Estimates for ideal, clean interfaces

ML-predicted r2SCAN+rVV10 gives tetragonal YSi2(103) on tetragonal SnO2(101) (remark: this method failed a lab check: work of separation) a work of separation per unit area of 2.3 J/m^2.
ML-predicted r2SCAN+rVV10 predicts that cubic VN(100) on monoclinic MoO2(10-1) has a work of separation per unit area of 1.7 J/m^2.
ML-predicted r2SCAN+rVV10 gives cubic Mo3Si(100) on cubic ZrN(100) a work of separation per unit area of 2.7 J/m^2.
ML-predicted r2SCAN+rVV10 gives orthorhombic CuTe(001) on tetragonal CoPt(001) a work of separation per unit area of 1.5 J/m^2.
ML-predicted r2SCAN+rVV10 predicts that the CuPd(110)–RuB2(210) interface (remark: this method has passed no lab check, and failed one on pairs that react) has an interface separation energy of 3.4 J/m^2.
ML-predicted r2SCAN+rVV10 gives C15 YNi2(110) on tetragonal NiSi3P4(102) (remark: this method failed a lab check: work of separation) a work of separation per unit area of 3.3 J/m^2.
ML-predicted r2SCAN+rVV10 gives fcc Cu(111) on cubic FeSi(110) (remark: this method failed a lab check: work of separation) a work of separation per unit area of 3.3 J/m^2.
ML-predicted r2SCAN+rVV10 predicts that fcc Pd(100) on monoclinic CoGe(110) has a work of separation per unit area of 3.7 J/m^2.
ML-predicted r2SCAN+rVV10 predicts that orthorhombic PdSi(101) on cubic CoGa(110) has a work of separation per unit area of 2.7 J/m^2.
ML-predicted r2SCAN+rVV10 predicts that R-3c Cr2O3(0001) on P42/nmc HfO2(001) has a work of separation per unit area of 1.2 J/m^2.
ML-predicted r2SCAN+rVV10 predicts that the Cr(110)–BaO(110) interface (remark: this method failed a lab check: a work of adhesion's change between two substrates) has an interface separation energy of 1.6 J/m^2.
ML-predicted r2SCAN+rVV10 gives B2 TiTc(100) on tetragonal K2HgO2(001) (remark: this method failed a lab check: work of separation) a work of separation per unit area of 0.7 J/m^2.